Estimates, from a fitted model

Columns: ML-estimated enthalpy of formation ΔH_f [eV/atom]; ML-estimated atomic volume [Å³]
RbCO | -1.12, 19.10
Tl5Br9Cl6 | -0.67, 32.2
palladium nitride PdN2 | 0.36, 10.27
C3AuO2 (Ia-3, no. 206) | -0.16, 15.10
AsCl | -0.46, 27.7
H2MgO5Se (C2/c, no. 15) | -1.51, 10.56
terbium gadolinium oxide TbGdO3 | -3.82, 14.40
LaGe0.66Rh4.34 | -0.52, 16.99
tungsten oxide W2O5 | -2.07, 12.89
Na3CuSe2 | -1.02, 24.8
Se0.92O0.08 | -0.04, 27.0
copper antimonide Cu0.96Sb0.04 (Fm-3m, no. 225) | -0.01, 12.12
Yb-Bi compound YbBi | -0.92, 30.9
C5O | -0.14, 10.18
lanthanum boride La3B2 | -0.27, 24.7
rubidium tin hydride Rb2SnH6 | -0.14, 17.76